Surrogate-model predictions

estimated r2SCAN+rVV10 predicts that LiPb(011̄2) on Nb₃Pt(110) has a work of separation of 2.46 J/m².

estimated r2SCAN+rVV10 predicts that Ir₂Si(010) on Sc₃InN(100) has a work of separation of 3.95 J/m².

estimated r2SCAN+rVV10 gives Ti(0001) on MoSi2(001) (molybdenum disilicide structure) (remark: this method has passed no lab check, and failed one on pairs that react) a work of separation of 4.63 J/m².

estimated r2SCAN+rVV10 gives CsF(100) on IrP₃(100) a work of separation of 0.33 J/m².

estimated r2SCAN+rVV10 predicts that Ba₃P₄(010) on LiC(101) has a work of separation of 0.58 J/m².

estimated r2SCAN+rVV10 predicts that YGa₂(101̄1) on MoP(101̄1) has a work of separation of 2.66 J/m².

estimated r2SCAN+rVV10 predicts that the CuAu(101)–Bi₂O₃(010) interface (remark: this method failed a lab check: a work of adhesion's change between two substrates) has a work of separation of 0.71 J/m².

estimated r2SCAN+rVV10 predicts that Fm-3m KF(100) on I4/mmm Ba2ZnN2(001) has a work of separation of 0.4 J/m².